ML estimates for possibly hypothetical materials (not first-principles results)

When the (001) face of Co3 Na1 O6 (C2/m) is calculated with ML-r²SCAN+U, the occupied surface-state level above the bulk VBM is 0.119 eV.

We ran ML-r2SCAN on the (110) face of Ba1 Ga1 O4 Y1 (P2_12_12_1) and found that its occupied surface-state level above the bulk VBM is 0.330 eV.